Predictions of a model fitted to DFT for real and hypothetical materials:

According to ML-DFT-HSE06, Sm(IO3)3 [P21/c] (remark: 4f levels left out) has a predicted band gap of 5.02 eV.

At the ML-DFT-HSE06 level, Y₃Hf₃Zr₄N₇ [I4₁/amd, tetragonal] shows a predicted band gap of 0.00 eV.